## Si₁₋ₓGeₓ (x = 0.9375)/Si on Ge(110)
ML-HSE06 with spin–orbit coupling results
remark: this method failed a lab check
barrier height for holes going from Si₀.₀₆₂₅Ge₀.₉₃₇₅ to Si: 0.5 eV

## P63/mmc BN(0001) on R-3m NaN3(01-12)
ML-r2SCAN+rVV10 with HSE06 band edges results
barrier height for holes going from BN to NaN₃: -0.6 eV

## cubic ordered Hg₀.₇₅Zn₀.₂₅S (P4̄3m, No. 215)
ML-r²SCAN results
ε_elec from r2SCAN: 9

## AlSb/Mg₀.₁₂₅Cd₀.₁₂₅Zn₀.₇₅O on AlN(0001)
ML-HSE06 with spin–orbit coupling results
remark: this method failed a lab check
barrier height for holes going from AlSb to Mg₀.₁₂₅Cd₀.₁₂₅Zn₀.₇₅O: 1.6 eV

## GdSi2 on InGaP2(110)
ML-r2SCAN with HSE06 band edges results
remark: this method failed a lab check; 4f levels left out
n-type Schottky barrier: 0.8 eV

## monolayer Bi2Te3 on Ir(110)
ML-r2SCAN+rVV10 results
ideal work of separation (unrelaxed): 3.1 J/m^2

## L21 Co₂MnAl(110) on top of rhombohedral CsICl₂(112̄0)
ML-r2SCAN+rVV10 results
remark: this method failed a lab check
work of separation: 1.5 J/m^2

## orthorhombic Al₃PS₃ (Pmn2₁, No. 31)
ML-r2SCAN+rVV10 results
m_h*: 1.3 m_e

## monoclinic AlSrCl₅ (C2/c, No. 15)
ML-HSE results
predicted VBM–CBM gap: 6.3 eV

## Y3Ga5O12 (Ia-3d), Cl on O's site, in the growth that favours it most
ML-r2SCAN with HSE06 band edges results
remark: further charges may be stable
formation energy with the Fermi level at midgap: 1.4 eV

## monoclinic CrI₂O₆ (Cc, No. 9)
ML-DD-r2SCANH with spin-orbit coupling results
predicted VBM–CBM gap: 3.2 eV

## amorphous Ta71As29 oxide
ML-r²SCAN results
remark: a learned potential made the glass
energy of formation per atom: -2.6 eV per atom